Estimated by a model fitted to DFT

CoAl(110) in contact with LiYF₄(112) / ML-r2SCAN+rVV10 (remark: this method failed a lab check: a work of adhesion's change between two substrates) / reversible work per unit area to separate the interface into two free surfaces: 0.54 J m-2
I4/mmm ZrH2(112) on Pnma TiSi(210) / ML-r2SCAN+rVV10 / work per unit area to separate the interface into two free surfaces: 2.4 J m-2
CsCl-type TmTl(111)/C15 LuIr₂(111) junction / ML-r2SCAN+rVV10 / work per unit area to separate the interface into two free surfaces: 3.97 J m-2
Pm-3m TaIr3(100) on Fm-3m Al(110) / ML-r2SCAN+rVV10 / work per unit area to separate the interface into two free surfaces: 5.68 J m-2
orthorhombic NiSi(111)/cubic TmMg(110) junction / ML-r2SCAN+rVV10 / work per unit area to separate the interface into two free surfaces: 3.37 J m-2
cubic V₃Si(110)/PbFCl-type BaHBr(001) junction / ML-r2SCAN+rVV10 (remark: this method failed a lab check: work of separation) / work per unit area to separate the interface into two free surfaces: 0.64 J m-2
C15 HfMo₂(111)/tetragonal SnO(001) junction / ML-r2SCAN+rVV10 (remark: this method failed a lab check: work of separation) / work per unit area to separate the interface into two free surfaces: 2.02 J m-2
hexagonal Ru(0001)/cubic SrTiO₃(100) junction / ML-r2SCAN+rVV10 (remark: this method failed a lab check: work of separation) / work per unit area to separate the interface into two free surfaces: 1.85 J m-2
δ-Ni₂Si(100)/SnSe(100) [Pnma] junction / ML-r2SCAN+rVV10 (remark: this method failed a lab check: work of separation) / work per unit area to separate the interface into two free surfaces: 1.46 J m-2
Pnma BaCO3(101) on P-4m2 Ga2AsP(001) [zincblende (100)] / ML-r2SCAN+rVV10 / work per unit area to separate the interface into two free surfaces: 0.76 J m-2
Fd-3m YRh2(110) on Fm-3m NaBr(110) / ML-r2SCAN+rVV10 (remark: this method failed a lab check: work of separation) / work per unit area to separate the interface into two free surfaces: 0.75 J m-2
tetragonal Zr₉S₂(001)/cubic Sc₂O₃(100) junction / ML-r2SCAN+rVV10 (remark: this method failed a lab check: work of separation) / work per unit area to separate the interface into two free surfaces: 2.09 J m-2